Machine-learning estimates, not calculations

Task: estimate the ML-estimated HSE06 result for the Li_Hf-Ta_Hf pair in monoclinic HfO2 (remark: shallow levels aren't counted).
Answer: transition level for +2/+1 relative to the VBM 0.46 eV

Task: estimate the ML-HSE06 result for a complex of a single Cl atom replacing C and an extra Fe atom between lattice sites at nearest-neighbour separation in 4H-SiC (remark: shallow levels aren't counted).
Answer: transition level for 0/-1 relative to the VBM 2.79 eV